Task: estimate the ML-HSE06 result for Ba₂(SO₄)₂·H₂O (No. 152).
Answer: predicted band gap 7.41 eV

Q: What does ML-HSE06 give for Cu11Nb6O26 (P-1)?
A: The predicted band gap is 3.19 eV.

Q: What does ML-HSE06 give for barium palladium selenide (BaPd₂Se₃) (No. 92)?
A: The predicted band gap is 1.42 eV.

Q: What does ML-HSE06 give for Sc₂ZrPt₃SnBi₂ (No. 36)?
A: The predicted band gap is 0.46 eV.